{"compound": "crystalline Al3Ag/amorphous hafnium oxide", "method": "ML-DFT (r2SCAN)", "remark": "a learned potential made the glass", "unrelaxed work of separation [J/m²]": 2.02}
{"compound": "TaSi2 on ZnO(0001)", "method": "ML-r2SCAN with HSE06 band edges", "remark": "this method failed a lab check", "electron barrier [eV]": -0.73}
{"compound": "Gd3GaSiGe3O14", "space_group": "P3", "method": "ML-DFT (r2SCAN)", "shear modulus [GPa]": 53}
{"compound": "tetragonal MoInSe4", "space_group": "P4bm", "system": "(110) facet", "method": "ML-DFT (r2SCAN)", "ionization potential [eV]": 5.12}
{"compound": "bilayer ZrGe", "method": "ML-r2SCAN+rVV10", "remark": "this method failed a lab check", "work of separation [J/m²]": 0.397}
{"compound": "P-6m2 WC(10-10) on Imm2 SrSi6N8(100), fit 3", "method": "ML-r2SCAN+rVV10 with HSE06 band edges", "remark": "this method failed a lab check", "electron barrier [eV]": 1.76}
{"compound": "Mg4TeSe3", "space_group": "P-43m", "system": "As on Se's site, in the growth that favours it most", "method": "ML-r2SCAN+rVV10 with HSE06 band edges", "remark": "further charges may be stable", "formation energy with Fermi level in mid gap [eV]": 1.01}
{"compound": "rhombohedral Sc6Cs3O10Cl", "space_group": "R3m", "method": "ML-DFT (r2SCAN)", "remark": "without LO-TO splitting", "top optical phonon [cm⁻¹]": 676}
{"compound": "Co2Ni2Pt5", "space_group": "C2/m", "method": "ML-DFT (r2SCAN)", "plasma frequency [eV]": 4.95}
{"compound": "Ru3W/amorphous silica", "method": "ML-DFT (r2SCAN)", "remark": "a learned potential made the glass", "unrelaxed work of separation [J/m²]": 1.01}
{"compound": "monoclinic Ta2SnO6", "space_group": "Pc", "system": "Si atom occupying an O lattice site", "method": "ML-r2SCAN with HSE06 band edges", "remark": "further charges may be stable", "transition level above valence band (0/-1) [eV]": 1.63}
{"compound": "Sr3Au2Ga9", "space_group": "Immm", "method": "ML-DFT (r2SCAN)", "energy of formation [eV per atom]": -0.48}
{"compound": "tetragonal NbTi2Zr", "space_group": "P4/mmm", "method": "ML-DFT (r2SCAN)", "plasma frequency [eV]": 3.81}
{"compound": "ZnInSbSe", "space_group": "R3m", "method": "ML-r2SCAN+rVV10", "bulk modulus [GPa]": 50.6}
{"compound": "hexagonal BaZnBO3F", "space_group": "P-6", "system": "Ti atom occupying a B lattice site", "method": "ML-hybrid DFT (HSE06)", "remark": "further charges may be stable", "transition level above valence band (+1/0) [eV]": 3.42}
{"compound": "monolayer tin disulfide/Ti2CCl2", "method": "ML-r2SCAN+rVV10 with HSE06 band edges", "remark": "this method failed a lab check", "electron barrier [eV]": 0.25}
{"compound": "triclinic CuH16PtAu6C26N7", "space_group": "P-1", "method": "ML-r2SCAN+rVV10", "mean electron mass [electron masses]": 1.11}
{"compound": "trigonal Ga6Pd5", "space_group": "P-3m1", "method": "ML-r2SCAN, quasi-harmonic to first order", "mean linear thermal expansion at 300 K by r2SCAN [10⁻⁶/K]": 15.6}
{"compound": "monoclinic VRb7As4", "space_group": "C2/c", "system": "(11-1) facet", "method": "ML-r2SCAN+rVV10", "surface energy [J/m²]": 0.30}
{"compound": "lead (001)/Zr-terminated strontium zirconate (101) (orthorhombic perovskite structure)", "method": "ML-r2SCAN+rVV10", "remark": "this method failed a lab check", "work of separation [J/m²]": 0.54}
{"compound": "orthorhombic CrMn2Ba", "space_group": "Pmmn", "method": "ML-DFT (r2SCAN)", "shear modulus [GPa]": 17.6}
{"compound": "amorphous magnesium-zirconium-germanium-selenium (20 at.% Mg, 7 at.% Zr, 32 at.% Ge and 41 at.% Se)", "method": "ML-DFT (r2SCAN)", "remark": "a learned potential made the glass", "static dielectric constant": 18.5}
{"compound": "monoclinic GaInMg2I6", "space_group": "P21/m", "system": "Sb atom occupying an I lattice site", "method": "an ML model of the study of a defect (r2SCAN+rVV10, against HSE06's band edges)", "remark": "further charges may be stable", "defect's formation energy in mid-gap, under the growth that favours it [eV]": 1.49}
{"compound": "triclinic NiCO3·5H2O", "space_group": "P1", "system": "C vacancy", "method": "ML-hybrid DFT (HSE06)", "remark": "further charges may be stable", "transition level above valence band (+1/0) [eV]": 1.34}
{"compound": "P-3m1 La2O2Se(01-11) on Pmc21 AlGaN2(010) [wurtzite (10-10)]", "method": "ML-r2SCAN+rVV10 with HSE06 band edges", "valence offset (film less substrate) [eV]": 0.75}
{"compound": "amorphous Ta21.9P4.9Si2O71.1", "method": "ML-r2SCAN+rVV10", "remark": "a learned potential made the glass", "density [g/cm³]": 6.19}
{"compound": "tetragonal Dy4Fr5Si4O16F", "space_group": "I-4", "method": "ML-DFT (r2SCAN)", "mean electron mass [electron masses]": 0.44}
{"compound": "calcium (111)/Mg-terminated potassium magnesium fluoride (001) (cubic perovskite structure)", "method": "ML-r2SCAN+rVV10", "remark": "this method failed a lab check", "work of separation [J/m²]": 0.56}
{"compound": "amorphous Mg28.1Al11.3W3.9O56.7", "method": "ML-r2SCAN+rVV10", "remark": "a learned potential made the glass", "Young's modulus [GPa]": 121}
{"compound": "Mn3GeN", "space_group": "Cmcm", "method": "ML-DFT (r2SCAN)", "estimated band gap [eV]": 0.00}
{"compound": "Ag8Cu8Zn7ZrSn8Se32", "space_group": "I-4", "method": "ML-r2SCAN+rVV10", "bulk modulus [GPa]": 60}
{"compound": "orthorhombic RbAs", "space_group": "P212121", "system": "As vacancy", "method": "ML-r2SCAN with HSE06 band edges", "remark": "further charges may be stable", "transition level above valence band (0/-1) [eV]": 1.00}